Calculated results with some random noise added

formula; space group; system; functional; remark; result
4H-SiC; P63mc; Si on C's site next to Ti on Si's site; approximate HSE06; -; binding energy (positive means attraction) for Si_C^+ + Ti_Si^0 + 2 h⁺ → (Si_C-Ti_Si)^3+ 1.21 eV
ferroelectric orthorhombic hafnium dioxide; -; Sr_Hf-Sr_Hf pair; approximate HSE06; -; binding energy (positive means attraction) for Sr_Hf^2- + Sr_Hf^0 → (Sr_Hf-Sr_Hf)^2- 1 eV
wurtzite AlN; P63mc; Be on Al's site next to Zr on Al's site; approximate HSE06; -; binding energy (positive means attraction) for Fermi energy at the valence band edge 0.49 eV
hexagonal boron nitride; -; V_N-C_B pair; approximate HSE06; C_B–v_N can rearrange into a lower defect; binding energy (positive means attraction) for neutral pair from neutral constituents 2.01 eV
wurtzite gallium mononitride; -; Sc_Ga-P_N pair; approximate HSE06; "P_N–Sc_Ga(+6) can rearrange into a lower defect; P_N–Sc_Ga(+6) may not be converged"; transition level (+/6+) above E_v 0.18 eV
rutile GeO2; P42/mnm; N on O's site next to a vacancy of O; approximate HSE06; -; binding energy (positive means attraction) for N_O^- + V_O^2+ → (N_O-V_O)^+ 0.76 eV
c-elemental silicon; -; Ga_Si-Au_Si pair; approximate HSE06; -; binding energy (positive means attraction) for Au_Si^+ + Ga_Si^- → (Au_Si-Ga_Si)^0 1.13 eV
monoclinic indium gallium zinc oxide; P2/m; interstitial Cr (Cr_i) diffusion, ordered crystalline, 3+ charge state, unpaired electrons: 3; approximate HSE06; r2SCAN's barrier changed by +0.41 eV from the smaller supercell to the larger, so it may not be converged in the cell's size; migration barrier height along [0 1 0] 1.46 eV
cubic gallium monoarsenide; -; N_As-As_Ga pair; approximate HSE06; -; binding energy (positive means attraction) for Fermi energy at the valence band edge -0.47 eV
alpha-aluminium oxide; R-3c; V_Al-Y_Al pair; approximate HSE06; "Y_Al–v_Al can rearrange into a lower defect; v_Al can rearrange into a lower defect"; binding energy (positive means attraction) for Fermi energy at the conduction band edge 0.61 eV
anatase titanium(IV) oxide; -; Y_Ti-Mg_Ti pair; approximate HSE06; "the host may rearrange around Mg_Ti–Y_Ti(+1); a lower state of Mg_Ti–Y_Ti(+1) may be missing; the host may rearrange around Mg_Ti(+2); the host may rearrange around Y_Ti(+1)"; binding energy (positive means attraction) for Fermi level at the host's own trapped hole's level 0.72 eV
MgO; Fm-3m; Al on Mg's site next to Ti on Mg's site; approximate HSE06; -; triple donor level (2+/3+) above E_v 3.23 eV
diamond-cubic Ge; Fd-3m; Bi on Ge's site next to P on Ge's site; approximate HSE06; -; transition level (0/2+) above E_v 0.61 eV
sphalerite-type cadmium(II) telluride; -; Cl_Te-As_Te pair; approximate HSE06; "the host may rearrange around As_Te–Cl_Te(+2); the host may rearrange around As_Te(+1)"; binding energy (positive means attraction) for Fermi energy at the valence band edge 0.28 eV
cubic indium sesquioxide; Ia-3; interstitial Br (Br_i) diffusion, bixbyite, 1- charge state; approximate r2SCAN; In r2SCAN a form with the displaced host atom further from the guest, or the host further rearranged, lies up to 0.3 eV below the lowest compact form; three-dimensional migration energy 1.54 eV
zinc-blende gallium monophosphide; F-43m; V_P-Cd_Ga pair; approximate HSE06; v_P can rearrange into a lower defect; binding energy (positive means attraction) for Cd_Ga^- + V_P^- → (Cd_Ga-V_P)^2- 0.26 eV
m-zirconium oxide; -; O_i-O_i pair; approximate HSE06; O_i–O_i(0) is lower with its parts further apart; binding energy (positive means attraction) for neutral pair from neutral constituents -0.14 eV
cubic ordered Si0.5Ge0.5; F-43m; interstitial Fe (Fe_i) diffusion, ordered zinc-blende, neutral charge state, unpaired electrons: 2; approximate r2SCAN; The search reached its limit of time before it had tried every likely hop, so a lower path is likelier than usual; three-dimensional migration energy 1.04 eV
tetragonal hafnium(IV) silicate; I4_1/amd; V_O-Ti_Hf pair; approximate HSE06; -; binding energy (positive means attraction) for Ti_Hf^0 + V_O^+ → (Ti_Hf-V_O)^+ 1.14 eV
beta-gallia; -; N_O-Be_Ga pair; approximate HSE06; "Be_Ga–N_O(+2) has rearranged away from the named sites; the host may rearrange around Be_Ga–N_O(+2); the host may rearrange around Be_Ga–N_O(+3)"; triple donor level (2+/3+) above E_v 1.4 eV
gallium(III) antimonide-I; -; H_i-V_Sb pair; approximate HSE06; "v_Sb–H_i can rearrange into a lower defect; v_Sb can rearrange into a lower defect"; binding energy (positive means attraction) for neutral pair from neutral constituents 2.37 eV
rhombohedral lanthanum aluminum oxide; R-3c; Hf_Al-Hf_Al pair; approximate HSE06; "the host may rearrange around Hf_Al–Hf_Al(0); the host may rearrange around Hf_Al–Hf_Al(-1); at or just beyond a band edge in HSE06"; acceptor level (−/0) below E_c 0.68 eV
cubic dicopper oxide; Pn-3m; interstitial Pd (Pd_i) diffusion, cuprite, neutral charge state; approximate HSE06; -; three-dimensional migration energy 0.74 eV
wurtzite ZnO; P63mc; Si on Zn's site next to Sn on Zn's site; approximate HSE06; -; binding energy (positive means attraction) for Si_Zn^2+ + Sn_Zn^+ + e⁻ → (Si_Zn-Sn_Zn)^2+ 0.21 eV
CuAu-I ordered In0.5Ga0.5As; -; Te_As-Te_As pair, ordered alloy; approximate HSE06; -; binding energy (positive means attraction) for neutral pair from neutral constituents -0.22 eV
Si2N2O; Cmc21; C on N's site next to C on N's site; approximate HSE06; -; binding energy (positive means attraction) for C_N^- + C_N^0 → (C_N-C_N)^- 0.28 eV
C; Fd-3m; Mg on C's site; approximate HSE06; -; double acceptor level (2−/−) above E_v 3.09 eV
ZnS; F-43m; Ag migration by the interstitial mechanism, zinc-blende, charge +1; approximate r2SCAN; -; three-dimensional migration energy 0.41 eV
hexagonal lanthanum(III) oxide; P-3m1; N_O-Al_La pair; approximate HSE06; "Al_La–N_O(+5) may not be converged; the host may rearrange around N_O(+5); N_O(+5) may not be converged"; binding energy (positive means attraction) for Al_La^0 + N_O^5+ → (Al_La-N_O)^5+ 1.58 eV
α-quartz silicon(IV) oxide; -; C_Si-C_Si pair; approximate HSE06; the host may rearrange around C_Si–C_Si(-1); binding energy (positive means attraction) for C_Si^0 + C_Si^0 + e⁻ → (C_Si-C_Si)^- 1.55 eV
monoclinic ordered Hf0.5Zr0.5O2; Pc; V_Zr-V_O pair, ordered alloy; approximate HSE06; -; triple acceptor level (3−/2−) above E_v 5.45 eV
2H-WSe2; P63/mmc; Cl on Se's site next to a vacancy of Se; approximate HSE06; -; binding energy (positive means attraction) for neutral pair from neutral constituents 1.11 eV